Estimates for ideal, clean interfaces

- orthorhombic Ru₄Si₃(001) on top of scheelite-type CaZnF₄(101): surrogate r2SCAN+rVV10 (remark: this method failed a lab check: work of separation) work of interfacial separation 1.3 J m⁻²
- monoclinic SrAl₄O₇(001) on top of chalcopyrite AgInTe₂(110): surrogate r2SCAN+rVV10 work of interfacial separation 1 J m⁻²
- tetragonal Nb₅Te₄(100) on top of bcc Na(110): surrogate r2SCAN+rVV10 work of interfacial separation 0.5 J m⁻²
- YVO₄(110)/RuAl(110) interface: surrogate r2SCAN+rVV10 (remark: this method failed a lab check: a work of adhesion's change between two substrates) work of separation (WoS) 1.1 J m⁻²
- tetragonal RbN₃(001) on top of half-Heusler ZrCoBi(100): surrogate r2SCAN+rVV10 work of interfacial separation 0.9 J m⁻²
- cubic Mo₃Ga(110) on top of TaN(112̄0) (P6̄m2): surrogate r2SCAN+rVV10 work of interfacial separation 4.7 J m⁻²
- Fm-3m NiSi2(111) on I41/a CaMoO4(112): surrogate r2SCAN+rVV10 (remark: this method failed a lab check: work of separation) work of interfacial separation 0.8 J m⁻²
- Fm-3m Li2Se(110) on Pm-3m BaZrO3(110): surrogate r2SCAN+rVV10 work of interfacial separation 1.2 J m⁻²
- cubic Co₂MnSi(111) on top of trigonal Pr₂O₃(011̄1): surrogate r2SCAN+rVV10 (remark: this method failed a lab check: work of separation) work of interfacial separation 2 J m⁻²
- fcc Au(110) on top of cubic SrF₂(110): surrogate r2SCAN+rVV10 (remark: this method failed a lab check: work of separation) work of interfacial separation 0.7 J m⁻²
- cubic PrB₆(111) on top of hexagonal Ti(101̄1): surrogate r2SCAN+rVV10 work of interfacial separation 3.8 J m⁻²
- P-4m2 HgCdTe2(100) [zincblende (110)] on F-43m TiCoSb(110): surrogate r2SCAN+rVV10 work of interfacial separation 1.4 J m⁻²